These calculated values have been blurred a little, so none is exact

approximate HSE06 run on aluminium nitride (AlN), complex formed by interstitial N and interstitial N finished: binding energy of the complex (energy released on pairing) for N_i^- + N_i^0 ⇌ (N_i–N_i)^- = 0.95 eV
approximate HSE06 run on monoclinic hafnium dioxide (P21/c, monoclinic), complex formed by a Si-for-Hf substitution and a Ta-for-Hf substitution finished: binding energy of the complex (energy released on pairing) for Si_Hf^- + Ta_Hf^0 ⇌ (Si_Hf–Ta_Hf)^- = 0.25 eV
approximate HSE06 run on α-quartz germanium oxide, complex formed by a P-for-Ge substitution and a vacancy on the O sublattice (remark: P_Ge–v_O(+3) has rearranged away from the named sites; P_Ge–v_O(+3) may not be converged) finished: binding energy of the complex (energy released on pairing) for P_Ge^+ + V_O^2+ ⇌ (P_Ge–V_O)^3+ = -1.2 eV
approximate HSE06 run on 4H-carborundum, complex formed by an O-for-C substitution and interstitial O finished: binding energy of the complex (energy released on pairing) for O_C^2+ + O_i^0 ⇌ (O_C–O_i)^2+ = 0.63 eV
approximate HSE06 run on wurtzite GaN (P63mc), Ca on Ga's site next to a vacancy of N finished: binding energy of the complex (energy released on pairing) for neutral pair from neutral constituents = 3.71 eV
approximate HSE06 run on indium monophosphide (InP), complex formed by a C-for-P substitution and an O-for-P substitution finished: binding energy of the complex (energy released on pairing) for C_P^- + O_P^+ ⇌ (C_P–O_P)^0 = 0.41 eV
approximate HSE06 run on β-Ga2O3 (C2/m), Mg on Ga's site next to N on O's site finished: binding energy of the complex (energy released on pairing) for neutral pair from neutral constituents = 1.12 eV
approximate HSE06 run on wurtzite ZnO (P63mc), Al on Zn's site next to Si on Zn's site finished: binding energy of the complex (energy released on pairing) for neutral pair from neutral constituents = -1.16 eV
approximate HSE06 run on InGaZnO4 (P2/m), N on O's site next to W on In's site, an ordered alloy (remark: W_In(+3) may not be converged) finished: binding energy of the complex (energy released on pairing) for Fermi energy at mid-gap = 1.01 eV
approximate HSE06 run on corundum (aluminium oxide), complex formed by a N-for-O substitution and a Zr-for-Al substitution finished: binding energy of the complex (energy released on pairing) for N_O^- + Zr_Al^+ ⇌ (N_O–Zr_Al)^0 = 1.06 eV
approximate HSE06 run on bixbyite In2O3 (Ia-3), Sn on In's site next to interstitial O finished: binding energy of the complex (energy released on pairing) for Sn_In^+ + O_i^2- ⇌ (Sn_In–O_i)^- = 1.14 eV
approximate HSE06 run on alpha-quartz SiO2 (P3221), C on O's site next to interstitial Li (remark: the host may rearrange around C_O–Li_i(+3); C_O–Li_i(+3) may not be converged) finished: binding energy of the complex (energy released on pairing) for C_O^2+ + Li_i^+ ⇌ (C_O–Li_i)^3+ = -1.73 eV